Ba2Cu4Te4O11F4 [P-1] | ML-r2SCAN meta-GGA | average electron effective mass 10 m₀
InAsTe2O8 [P21/c] | ML-r2SCAN+rVV10 | average electron effective mass 1.5 m₀
Lu2CdO4 [Pnma] | ML-r2SCAN meta-GGA | average electron effective mass 0.4 m₀
CaSiAsP [P-1, triclinic] | ML-r2SCAN+rVV10 | average electron effective mass 0.5 m₀
P<sub>12</sub>H<sub>4</sub>Cl<sub>4</sub>Se<sub>4</sub> [P2<sub>1</sub>/c, monoclinic] | ML-r2SCAN+rVV10 | average electron effective mass 1.2 m₀
Na<sub>2</sub>TlTaSe<sub>4</sub> [Fmm2, orthorhombic] | ML-r2SCAN+rVV10 | average electron effective mass 1.1 m₀
Ag<sub>5</sub>I<sub>2</sub>F<sub>3</sub> [P1, triclinic] | ML-r2SCAN meta-GGA | average electron effective mass 0.4 m₀
ordered Ba<sub>0.5</sub>Sr<sub>0.5</sub>As [P-62m, hexagonal] | ML-r2SCAN meta-GGA | average electron effective mass 0.27 m₀
Sr2ScSbO6 [P21/c] | ML-r2SCAN meta-GGA | average electron effective mass 0.7 m₀
Sr<sub>2</sub>ZnSbAs [Cmc2<sub>1</sub>, orthorhombic] | ML-r2SCAN+rVV10 | average electron effective mass 0.4 m₀
Pb<sub>8</sub>Hf<sub>5</sub>Ti<sub>3</sub>O<sub>24</sub> [C2/m, monoclinic] | ML-r2SCAN meta-GGA | average electron effective mass 1.7 m₀
Ba<sub>3</sub>Sr<sub>5</sub>Te<sub>6</sub>Se<sub>2</sub> [R3m, rhombohedral] | ML-r2SCAN+rVV10 | average electron effective mass 0.4 m₀
C<sub>4</sub>H<sub>9</sub>NO<sub>3</sub> [P2<sub>1</sub>2<sub>1</sub>2<sub>1</sub>, orthorhombic] | ML-r2SCAN+rVV10 | average electron effective mass 6 m₀
monoclinic Sr2YMn2FeO9 [P2, #3] | ML-r2SCAN+U | average electron effective mass 0.9 m₀
Sc<sub>10</sub>C<sub>5</sub>Cl<sub>6</sub>F<sub>4</sub> [P-6m2, hexagonal] | ML-r2SCAN+rVV10 | average electron effective mass 0.7 m₀
CsTlMgSnO<sub>4</sub> [R3, rhombohedral] | ML-r2SCAN meta-GGA | average electron effective mass 0.9 m₀
Ba<sub>5</sub>V<sub>2</sub>O<sub>9</sub>(O<sub>2</sub>) [C2/c, monoclinic] | ML-r2SCAN meta-GGA | average electron effective mass 7 m₀
FeWF<sub>5</sub> [C2/c, monoclinic] | ML-r2SCAN+U | average electron effective mass 1.0 m₀
WMoSe<sub>3</sub>S [Pmn2<sub>1</sub>, orthorhombic] | ML-r2SCAN+rVV10 | average electron effective mass 0.6 m₀
Rb<sub>2</sub>RuBr<sub>6</sub> [C2/m, monoclinic] | ML-r2SCAN+rVV10 | average electron effective mass 8 m₀
BaSrBe2Cd2As4 [R-3m] | ML-r2SCAN+rVV10 | average electron effective mass 0.4 m₀
CsNaZnS<sub>2</sub> [C2/c, monoclinic] | ML-r2SCAN+rVV10 | average electron effective mass 0.3 m₀
Cs<sub>3</sub>TaS<sub>4</sub> [Pnma, orthorhombic] | ML-r2SCAN+rVV10 | average electron effective mass 2.2 m₀
CuSeO<sub>4</sub> [Pnma, orthorhombic] | ML-r2SCAN meta-GGA | average electron effective mass 9 m₀
Sr3EuCl8 [I4/mmm] | ML-r2SCAN+rVV10 | average electron effective mass 0.7 m₀
Rb<sub>3</sub>Hg<sub>2</sub>ZnF<sub>9</sub> [P-3m1, trigonal] | ML-r2SCAN meta-GGA | average electron effective mass 0.4 m₀
Dy2MgHfO6 [Cm] | ML-r2SCAN meta-GGA | average electron effective mass 0.7 m₀
Lu2V2O7 [P-1] | ML-r2SCAN+U | average electron effective mass 7 m₀
Ba(AsF<sub>6</sub>)F [P-1, triclinic] | ML-r2SCAN meta-GGA | average electron effective mass 1.0 m₀
C5H4N2O5Mg [P21/c] | ML-r2SCAN+rVV10 | average electron effective mass 6 m₀
Li<sub>2</sub>Ag<sub>2</sub>PoTeI<sub>8</sub> [P2<sub>1</sub>/m, monoclinic] | ML-r2SCAN+rVV10 | average electron effective mass 0.6 m₀
Cs<sub>2</sub>CoCrSe<sub>4</sub> [Fddd, orthorhombic] | ML-r2SCAN+rVV10 | average electron effective mass 5 m₀